crystal & space group & theory & G-modulus [GPa] \\
\hline
C18H28CuN6O10 & P-1 & ML-r²SCAN+rVV10 & 7.7 \\
Hf4ZnTl2C2 & R3m & ML-r2SCAN & 74 \\
Sb2Te3 & P3_1 & ML-r²SCAN+rVV10 & 14.9 \\
SrSO3 & P2_1/m & ML-r2SCAN & 34.7 \\
Y2RuZnIn & Imm2 & ML-r2SCAN & 32.1 \\
KBaCu2O6 & I-42m & ML-r2SCAN & 27.6 \\
YCu4Si2 & P4_2/mnm & ML-r2SCAN & 64 \\
TiCo2PtW4S12 & Pmmn & ML-r²SCAN+rVV10 & 41.1 \\
LaPd2Ga2 & P4/nmm & ML-r2SCAN & 18.5 \\
La5BiSe4 & R-3m & ML-r2SCAN & 33.3 \\
RbNa3Mg4As4 & F-43m & ML-r²SCAN+rVV10 & 26.0 \\
SrAmV2Te2O13 & C2/m & ML-r2SCAN & 38.8 \\
BaMg2Ag3 & P-62m & ML-r2SCAN & 15.9 \\
Ti4Nb43Ga7Sn7Rh5 & Pm-3 & ML-r2SCAN & 69 \\
Hf3ScB8Mo2 & Pm & ML-r2SCAN & 209 \\
Na4YPu3S8 & R-3m & ML-r2SCAN & 30.0 \\
NbSb9Se12O & P4/mmm & ML-r²SCAN+rVV10 & 20.0 \\
La3Sc2S7 & Cm & ML-r2SCAN & 37.8 \\
IrAl3Sn4 & P4/mmm & ML-r2SCAN & 20.8 \\
NaHf3Zr12Sc6Pd5 & I4/mmm & ML-r2SCAN & 36.1 \\
La2PdAu & Amm2 & ML-r2SCAN & 16.0 \\
NbAg12 & Fm-3m & ML-r2SCAN & 30.5 \\
TiRhAl5 & P4/mmm & ML-r2SCAN & 72 \\
CsNO3-I & Pa-3 & ML-PBEsol & 6.7 \\